Estimates, from a fitted model

ML-estimated thermal expansion coefficient [ppm/K]
Na0.94H0.6Ni0.4O2 | 23
Ba4ErB3O10 | 11
MgAlFeO4 | 7.4
CdIn8Se7S6 | 11
Sr3N | 25
Na0.99Fe0.6Ni0.4O2 | 11
ScCu2Pb | 18
Fe2N0.1316P0.5264C0.262 | 14
Li3Be2Cl7 | 36
Pd0.94Pt0.06Br2 | 23
Mg0.97Ba0.03Ag0.95Sb (I-4c2, No. 120) | 21
In2Sn6S6 | 15